ML-r2SCAN with HSE06's shift predicts that amorphous Si86Sr14 oxide (remark: a learned potential made the glass; this method failed a lab check) has a predicted Tauc gap of 6.80 eV. ML-r2SCAN+rVV10 gives C6H16N2O7P2Cu (P-1) a mean electron effective mass of 30 electron masses. ML-r2SCAN+D3 predicts that Ga7Ge29Sb22Se42 glass (remark: a learned potential made the glass) has a predicted gap without tail states of 1.26 eV. ML-r2SCAN+rVV10 predicts that MgSi7P2(100) surface (I-4m2) has an ionization potential of 4.78 eV.